Rough figures, taken from calculations and perturbed at random

Q: What does approximate r2SCAN meta-GGA give for migration of the Pd_Ti–V_Ti pair in rock-salt TiC (remark: The search reached its limit of time before it had tried every likely hop, so a lower path is likelier than usual; The C atoms round a vacancy of Ti can bond to each other in many ways, of which a search meets only some)?
A: The migration barrier (in all three dimensions) is 6.72 eV.

Task: estimate the approximate r2SCAN meta-GGA result for silver hopping between interstitial positions in cuprite Cu₂O (q=0, unpaired electrons: 1) (remark: The search reached its limit of time before it had tried every likely hop, so a lower path is likelier than usual; The lowest form's or the saddle's largest moves, in the smaller cell and then in HSE06, add up to over 0.8 Å, so HSE06's value is less sure).
Answer: migration barrier (in all three dimensions) 0.45 eV

Task: estimate the approximate r2SCAN meta-GGA result for Na migration by the interstitial mechanism in Al2O3 (C2/m) (θ-phase, charge +1).
Answer: migration barrier (along [0 1 0]) 0.44 eV

Task: estimate the approximate HSE06 hybrid DFT result for silicon hopping between interstitial positions in rutile GeO₂ (q=+2) (remark: At the lowest form or the saddle a carrier is only weakly bound, and spreads over much of the supercell).
Answer: migration barrier (along [0 0 1]) 1.69 eV

Q: What does approximate HSE06 hybrid DFT give for Ca migration by the interstitial mechanism in YOF (R-3m) (rhombohedral, charge +2) (remark: In r2SCAN the search met a form with two or more host atoms on other elements' sites, 2.2 eV under the path's top)?
A: The migration barrier (in all three dimensions) is 4.62 eV.

Q: What does approximate HSE06 hybrid DFT give for potassium hopping between interstitial positions in α-quartz SiO₂ (q=+1)?
A: The migration barrier (along [0 0 1]) is 0.2 eV.

Q: What does approximate r2SCAN meta-GGA give for palladium hopping between interstitial positions in hexagonal La₂O₃ (q=+2)?
A: The migration barrier (within the (0 0 1) plane) is 2.11 eV.

Task: estimate the approximate r2SCAN meta-GGA result for Br migration by the interstitial mechanism in TiO2 (P42/mnm) (rutile, charge -1) (remark: In r2SCAN another form that isn't compact lies up to 0.2 eV below the one that the barrier counts from; The lowest form's or the saddle's largest moves, in the smaller cell and then in HSE06, add up to over 0.8 Å, so HSE06's value is less sure).
Answer: migration barrier (in all three dimensions) 1.75 eV

Q: What does approximate HSE06 hybrid DFT give for magnesium hopping between interstitial positions in zinc-blende CdTe (q=+2)?
A: The migration barrier (in all three dimensions) is 0.38 eV.

Task: estimate the approximate HSE06 hybrid DFT result for argon hopping between interstitial positions in bulk 2H-WS₂ (q=0) (remark: r2SCAN's barrier changed by -0.38 eV from the smaller supercell to the larger, so it may not be converged in the cell's size).
Answer: migration barrier (within the (0 0 1) plane) 1.56 eV

Task: estimate the approximate HSE06 hybrid DFT result for tin hopping between interstitial positions in zinc-blende ZnSe (q=0).
Answer: migration barrier (in all three dimensions) 0 eV